Q: What does ML-r²SCAN give for Mo₂Bi₂O₉ [Pbcn]?
A: The high-frequency dielectric constant is 5.58.

Task: estimate the ML-HSE06 + SOC result for an AlGaP (Al content 12.5%)/GaAsP (P content 81.25%) heterostructure on a (001) InP substrate (remark: this method failed a lab check).
Answer: valence band offset Ev(first layer) − Ev(second layer) -0.11 eV

Q: What does ML-HSE06 give for the (001) surface of Li2InFe3Ag6F20 [P1] (from the bulk band edges)?
A: The ionization potential (IP) is 7.39 eV.

Task: estimate the ML-HSE06 + SOC result for a ZnS₀.₆₂₅Se₀.₁₂₅Te₀.₂₅/In₀.₂₅Al₀.₃₁₂₅Ga₀.₄₃₇₅As heterostructure on a (001) GaAs substrate (remark: this method failed a lab check).
Answer: conduction band offset Ec(second layer) − Ec(first layer) -0.08 eV

Task: estimate the ML-r²SCAN with HSE06 band edges result for V_O in WCaO₄ [I4₁/a] (defect formation energy minimized over growth conditions) (remark: further charges may be stable).
Answer: formation energy ΔEf with the Fermi level at the center of the bandgap 1.32 eV

Q: What does ML-r²SCAN+rVV10 give for amorphous Zr55Ba27Nb18 oxide (remark: a learned potential made the glass)?
A: The material density is 5.21 g/cc.

Q: What does ML-HSE06 give for PdSiSe₃ [Cmmm]?
A: The estimated E_gap is 1.57 eV.

Task: estimate the ML-r²SCAN with HSE06's shift result for amorphous Zr46Hf35Mg19 oxide (remark: a learned potential made the glass; this method failed a lab check).
Answer: estimated Tauc gap 5.29 eV

Q: What does ML-r²SCAN+U give for the (310) facet of NbFeO₄ [I4₁md] (from the bulk band edges)?
A: The ionization potential (IP) is 7.52 eV.

Q: What does ML-r²SCAN+D3 give for S₀.₄₉Se₀.₂₉As₀.₁₇Sb₀.₀₅ glass (remark: a learned potential made the glass)?
A: The formation energy is 0.01 eV atom⁻¹.

Task: estimate the ML-r²SCAN+rVV10 result for the (011) surface of Ca3BiP [Pmmn].
Answer: ionization potential (IP) 3.29 eV

Q: What does ML-r²SCAN give for the (101̄4) facet of Ba₈NSe₃S₃ [R3̄m]?
A: The adsorption energy E_ads of F at the r2SCAN level is -2.52 eV.

Task: estimate the ML-r²SCAN+rVV10 with HSE06 band edges result for Cc BiScO3(010) on P21/c ZnAs2(100).
Answer: valence band offset Ev(film) − Ev(substrate) -2.77 eV

Q: What does ML-r²SCAN give for Y₂Li₃CsS₅ [Cmcm] (temperature: 300)?
A: The isotope-pure κph at T = 300 K, averaged over directions (BTE, r2SCAN) is 2.75 W/m-K.

Task: estimate the ML-r²SCAN+rVV10 result for V_Se⁰ in HfCrSe₄ [C2/m] (Se-rich chemical potentials).
Answer: ΔEf 1.16 eV

Task: estimate the ML-HSE06 result for N on O's site in Li2O [Fm-3m] (remark: further charges may be stable).
Answer: (0/-) CTL above the VBM 3.01 eV

Task: estimate the ML-r²SCAN+rVV10 result for bilayer ZnAc2O4 (remark: this method failed a lab check).
Answer: interlayer separation energy 0.424 J/m^2

Q: What does ML-r²SCAN give for Al₀.₈₉Zn₀.₀₅Ba₀.₀₄B₀.₀₂Ox glass (remark: a learned potential made the glass)?
A: The ε(0) is 8.8.

Q: What does ML-r²SCAN+rVV10 give for SnSc₅NaGe₂Sb₃ [Cccm]?
A: The plasma frequency is 2.64 eV.

Q: What does ML-r²SCAN+rVV10 give for Dy₂Ge₆Se₉ [R3̄m]?
A: The conduction-band effective mass is 0.29 m_0.

Task: estimate the ML-r²SCAN+rVV10 result for Fddd RuAl2(101) on P63/mmc Lu(10-11) (remark: this method failed a lab check).
Answer: work of interfacial separation 3.28 J/m^2

Task: estimate the ML-HSE06 on a learned potential's paths result for Zn vacancy hopping in ZnHg₂S₃ [Cc] (ion charge: 1, path: the easiest).
Answer: migration energy 1.11 eV

Q: What does ML-r²SCAN+rVV10 give for HfCo2Al [I-42m]?
A: The G-modulus is 100 GPa.

Task: estimate the ML-r²SCAN result for Bi₂AgTi₆ [P6̄2m].
Answer: estimated E_gap 0.00 eV

Q: What does ML-r²SCANh give for Ti₅Pb₅O₁₄ [P1]?
A: The high-frequency dielectric constant is 6.82.

Task: estimate the ML-r²SCAN+rVV10 with HSE06 band edges result for Fm-3m Na2Se(110) on Fd-3m CoAl2O4(111).
Answer: valence band offset Ev(film) − Ev(substrate) 0.27 eV

Q: What does ML-r²SCAN with HSE06 band edges give for Al_Po in Y₂Po₂O₇ [C2/m] (defect formation energy minimized over growth conditions) (remark: further charges may be stable)?
A: The formation energy ΔEf with the Fermi level at the center of the bandgap is 0.73 eV.

Task: estimate the ML-r²SCAN result for crystalline Fe₃Hf in contact with a-ZrO₂, with 2 O/nm² at the interface (remark: a learned potential made the glass; this method failed a lab check).
Answer: effective work function 3.80 eV

Q: What does ML-r²SCAN give for the (20-21) surface of Sr4Hg3Pb2Se9 [P-6m2]?
A: The γ_surf is 0.42 J/m^2.

Task: estimate the ML-r²SCAN result for the (101̄1) facet of Mn₃Hf₂Ge [P6₃/mmc].
Answer: γ_surf 2.10 J/m^2

Q: What does ML-r²SCAN+rVV10 with HSE06 band edges give for the CdCl₂(0001) [R3̄m]/TmNiSb(110) [F4̄3m] heterojunction (remark: 4f levels left out)?
A: The valence band offset Ev(film) − Ev(substrate) is -4.52 eV.

Task: estimate the ML-r²SCAN+rVV10 result for the Co(101̄0)/monolayer PtS₂ contact.
Answer: work of separation without relaxation 2.06 J/m^2